Estimated by a model fitted to DFT

I-42d CaGeN2(110) on Pnma TlF3(101) by surrogate r2SCAN+rVV10 -> interface separation energy 2.32 J/m^2
I-42d SiO2(110) on F-43m BeSe(110) by surrogate r2SCAN+rVV10 -> interface separation energy 1.62 J/m^2
P213 RuSi(100) on P-3m1 Ho2O2Se(0001) by surrogate r2SCAN+rVV10 -> interface separation energy 1.41 J/m^2
Fm-3m LuS(100) on P63/mmc Ru(10-11) by surrogate r2SCAN+rVV10 -> interface separation energy 2.85 J/m^2
YPt3 (100) deposited on monoclinic Al2O3 (100) by surrogate r2SCAN+rVV10 (remark: this method failed a lab check: work of separation) -> interface separation energy 0.86 J/m^2
TaGe2 (0001) deposited on BaF2 (110) by surrogate r2SCAN+rVV10 (remark: this method failed a lab check: work of separation) -> interface separation energy 1 J/m^2
Pnma IrSi(101) on Fm-3m Pb(111) by surrogate r2SCAN+rVV10 -> interface separation energy 1.75 J/m^2
Nb3Pt (110) deposited on hexagonal GaN (11-20) by surrogate r2SCAN+rVV10 (remark: this method failed a lab check: work of separation) -> interface separation energy 3.1 J/m^2
Fd-3m Ge(110) on C2/m Gd3BiO3(100) by surrogate r2SCAN+rVV10 -> interface separation energy 1.24 J/m^2
P63/mmc Mo2GaC(0001) on R-3m Bi2Se3(0001) by surrogate r2SCAN+rVV10 (remark: this method failed a lab check: work of separation) -> interface separation energy 2.6 J/m^2
CuPd (110)/BaF2 (110) (fluorite structure) stack by surrogate r2SCAN+rVV10 (remark: this method failed a lab check: a work of adhesion's change between two substrates) -> work of interfacial separation per unit area 0.49 J/m^2
Im-3m Ta(110) on I4/mmm Th2N2Te(103) by surrogate r2SCAN+rVV10 (remark: this method failed a lab check: work of separation) -> interface separation energy 2.21 J/m^2
TbMg (110) deposited on YFeO3 (110) by surrogate r2SCAN+rVV10 (remark: this method failed a lab check: work of separation) -> interface separation energy 2.78 J/m^2
Nb2O5 (001) deposited on SnO2 (100) by surrogate r2SCAN+rVV10 -> interface separation energy 1.03 J/m^2
Pnma Sr3SiO(100) on R-3c Ba3W2O9(01-12) by surrogate r2SCAN+rVV10 -> interface separation energy 0.76 J/m^2
Cr3C2 (001) deposited on RbO (001) by surrogate r2SCAN+rVV10 (remark: this method failed a lab check: work of separation) -> interface separation energy 0.51 J/m^2
Pd2Si (10-10) deposited on TbVO4 (100) by surrogate r2SCAN+rVV10 (remark: this method failed a lab check: work of separation) -> interface separation energy 1.18 J/m^2
CoAl (110)/LiNbO3 (11−20) (lithium niobate structure) stack by surrogate r2SCAN+rVV10 (remark: this method failed a lab check: a work of adhesion's change between two substrates) -> work of interfacial separation per unit area 1.38 J/m^2
YSi (001) deposited on Co2MnAl (110) by surrogate r2SCAN+rVV10 -> interface separation energy 2.67 J/m^2
ThRh3 (111) deposited on Ho2O2Se (0001) by surrogate r2SCAN+rVV10 (remark: this method failed a lab check: work of separation) -> interface separation energy 1.6 J/m^2
Pm-3m LuMg(100) on P63/mcm Hf5Ge3(10-10) by surrogate r2SCAN+rVV10 -> interface separation energy 3.12 J/m^2
PaIr3 (100) deposited on Hf2Si (211) by surrogate r2SCAN+rVV10 -> interface separation energy 5.47 J/m^2
Zr5Al3C (0001) deposited on LaCu2 (0001) by surrogate r2SCAN+rVV10 -> interface separation energy 3.11 J/m^2
cubic La (100) deposited on monoclinic BiVO4 (11-1) by surrogate r2SCAN+rVV10 (remark: this method failed a lab check: work of separation) -> interface separation energy 2.84 J/m^2